Within ML-r²SCAN, ZnPu2Sb4(110) [P-4m2, tetragonal] is found to have a WF of 4.23 eV.